Estimates, from a fitted model

# ML-estimated hardness [HV]
YbGe2: 273
Nd₂Sn₂S₇: 320
Ti₂.₉₈₈Sn₀.₉₉₆Fe₀.₀₁₂Al₀.₀₀₈ (Pm3̄n, No. 223): 664
Ni0.4Co0.36Fe0.04Ru0.2: 179
LiTmSn: 335
CsY2: 69
PtSn₀.₈₀₇₅Tl₀.₀₄₂₅Sb₀.₁₂Bi₀.₀₃₅ (P6₃/mmc, No. 194): 578
H₄BrO₄F: 94
KSi₁₀: 768
Tl₃CoC₄O₉: 205
Ga₁₂Pd: 326
HfZrMoC₃: 2155
Sr2AlB2: 549
ErTiB₄: 1969
lutetium hexaboride: 2547
Co₂Se: 340
FeSe4V2: 339
SiRh₀.₁₂Ir₂.₈₈ (I4/mcm, No. 140): 1172
Ta2GeC: 584
LiSbNiGe: 360
Si12S: 876
Sn₂Bi₂O₇: 875
Dy₂Mg₂NiGe₃: 520
BiPtS: 346
GdPtP: 546
Si₁₃O₂: 910
B12Tm0.4Lu0.6: 3261
Nb₂HgO₆: 520
Ge₃Mg₂O₈: 1055
Nb₂Se₈.₉S₀.₁ (C2/c, No. 15): 117
CrFeRu: 471
HfNbTaTiTbC₅: 2323